ML estimates for real and hypothetical materials (not first-principles results).

Calculations on rhombohedral CaZn2Ni5Pt4 (R3m) with ML-r2SCAN yield an αs (opaque sample) of 35.4 %. With ML-r2SCAN, we obtain for tetragonal La4Ir (I4/m) an αs (opaque sample) of 38.6 %.